C12H20AuN3Se in No. 2
functional: ML-r2SCAN+rVV10
hole mass: 5.7 m_0

barium magnesium selenide (Ba2MgSe3) in No. 62
functional: ML-r2SCAN+rVV10
hole mass: 1.24 m_0

titanium manganese ruthenium antimonide (TiMnRuSb) in No. 216
functional: ML-r²SCAN
hole mass: 0.40 m_0

BBaLiO3 in No. 198
functional: ML-r²SCAN
hole mass: 6.5 m_0

double perovskite NbO6Sr2Y
functional: ML-r²SCAN
hole mass: 5.3 m_0

palladium bromide (PdBr3) in No. 15
functional: ML-r²SCAN
hole mass: 1.62 m_0

NaCuTa2O6 in P42/nmc
functional: ML-r²SCAN
hole mass: 3.23 m_0

BaCuLaSe2Te in No. 62
functional: ML-r2SCAN+rVV10
hole mass: 0.89 m_0

NbO5Se in No. 1
functional: ML-r²SCAN
hole mass: 4.2 m_0

bismuth molybdenum oxide (Bi3MoO7) in No. 5
functional: ML-r2SCAN+U
hole mass: 3.9 m_0

AgMnCl4 in C2/c
functional: ML-r2SCAN+U+rVV10
hole mass: 2.63 m_0

Ba2F2Po in No. 139
functional: ML-r2SCAN+rVV10
hole mass: 0.70 m_0

Y2Te2S in C2/m
functional: ML-r2SCAN+rVV10
hole mass: 0.52 m_0

Br8H20P10S4 in No. 2
functional: ML-r2SCAN+rVV10
hole mass: 3.18 m_0

zirconium tungsten oxide (Zr2WO5) in No. 63
functional: ML-r2SCAN+U
hole mass: 1.86 m_0

potassium lanthanum uranium selenide (K3LaU2Se6) in No. 12
functional: ML-r2SCAN+rVV10
hole mass: 3.19 m_0

Ba2Hf3Nb3O12SSe in No. 36
functional: ML-r2SCAN+rVV10
hole mass: 4.0 m_0

zinc copper iridium fluoride (Zn4Cu2Ir3F24) in No. 1
functional: ML-r²SCAN
hole mass: 15.6 m_0

I6K2NaSb in No. 146
functional: ML-r2SCAN+rVV10
hole mass: 4.3 m_0

C4H4O3N2 in No. 2
functional: ML-r2SCAN+rVV10
hole mass: 6.3 m_0

strontium magnesium rhodium oxide (SrMgRh2O5) in No. 14
functional: ML-r²SCAN
hole mass: 5.0 m_0

AgAl2AsSe2 in No. 119
functional: ML-r2SCAN+rVV10
hole mass: 0.96 m_0

lithium manganese hafnium selenide (Li2MnHf2Se6) in No. 12
functional: ML-r²SCAN
hole mass: 2.11 m_0

Ac2LaRb3Se12Y4 in No. 12
functional: ML-r2SCAN+rVV10
hole mass: 1.22 m_0